Estimated by a model fitted to DFT

Ru(0001) on YTaO4(−111) (M′-fergusonite structure) by ML-estimated r2SCAN+rVV10 (remark: this method failed a lab check: a work of adhesion's change between two substrates) -> W_sep 1.24 J m⁻²
cubic CoAl(110)/trigonal La2O2S(0001) by ML-estimated r2SCAN+rVV10 (remark: this method failed a lab check: work of separation) -> W_sep 1.03 J m⁻²
CsCl-type NdCd(100)/wolframite NiWO4(120) by ML-estimated r2SCAN+rVV10 (remark: this method failed a lab check: work of separation) -> W_sep 3.27 J m⁻²
P42/mnm Ti2N(210) on P63/mmc WS2(0001) by ML-estimated r2SCAN+rVV10 (remark: this method failed a lab check: work of separation) -> W_sep 1.86 J m⁻²
P63/mmc Hf2S(0001) on Ccce AuSn4(001) by ML-estimated r2SCAN+rVV10 -> W_sep 3.02 J m⁻²
Pn-3m SiC2N4(110) on F-43m LiZnP(110) by ML-estimated r2SCAN+rVV10 -> W_sep 0.52 J m⁻²
orthorhombic Ag2SeO4(011)/cubic AlAs(110) by ML-estimated r2SCAN+rVV10 -> W_sep 1.72 J m⁻²
hexagonal Cd(0001)/cubic LaPt2(110) by ML-estimated r2SCAN+rVV10 -> W_sep 2.1 J m⁻²
Tl(0001) on BN(0001) (layered boron nitride structure) by ML-estimated r2SCAN+rVV10 (remark: this method failed its lab check) -> W_sep 0.36 J m⁻²
cubic ScB12(111)/hexagonal ZrB2(10-11) by ML-estimated r2SCAN+rVV10 -> W_sep 4.65 J m⁻²
fcc Al(100)/hcp Os(0001) by ML-estimated r2SCAN+rVV10 -> W_sep 4.45 J m⁻²
P6222 NbSi2(0001) on Pbam Y4C5(010) by ML-estimated r2SCAN+rVV10 -> W_sep 2.99 J m⁻²